C11H14Cl2Br2Sn [P-1] was studied in ML-r2SCAN+rVV10, where its average electron effective mass equals 2.65 m₀. rhombohedral Mg<sub>3</sub>MnCl<sub>8</sub> [R3] was studied in ML-r2SCAN+U+rVV10, where its average electron effective mass equals 7.8 m₀. rhombohedral Na<sub>3</sub>Y<sub>3</sub>HfSe<sub>8</sub> [R-3m] was studied in ML-r2SCAN+rVV10, where its average electron effective mass equals 0.58 m₀. Within ML-DFT (r2SCAN), monoclinic Nb<sub>2</sub>TeBr<sub>3</sub> [C2/m] is found to have an average electron effective mass of 2.9 m₀. triclinic K<sub>3</sub>VCr<sub>3</sub>P<sub>6</sub>Se<sub>11</sub>O<sub>12</sub> [P-1] was studied in ML-r2SCAN+rVV10, where its average electron effective mass equals 16.1 m₀. Within ML-DFT (r2SCAN), Li3Ho3HfO8 [R-3m] is found to have an average electron effective mass of 0.71 m₀. Within ML-r2SCAN+rVV10, triclinic Si<sub>3</sub>Ag<sub>3</sub>B<sub>3</sub>Te<sub>12</sub>P<sub>4</sub>S<sub>10</sub> [P1] is found to have an average electron effective mass of 0.84 m₀. Within ML-r2SCAN+rVV10, without spin-orbit coupling, over all directions, hexagonal CdCl<sub>2</sub> [P6<sub>3</sub>mc] is found to have an average electron effective mass of 0.38 m₀. Within ML-r2SCAN+rVV10, orthorhombic Cd<sub>3</sub>PCl<sub>3</sub> [Ima2] is found to have an average electron effective mass of 0.270 m₀. Within ML-r2SCAN+rVV10, monoclinic AsOF<sub>3</sub> [Pc] is found to have an average electron effective mass of 0.79 m₀. Within ML-r2SCAN+U, tetragonal CuMnSiO<sub>5</sub> [P4/ncc] is found to have an average electron effective mass of 3.9 m₀. orthorhombic LiInTeSe [I2<sub>1</sub>2<sub>1</sub>2<sub>1</sub>] (carriers: both) was studied in ML-HSE06 with spin-orbit coupling where it matters, where its average electron effective mass equals 0.251 m₀.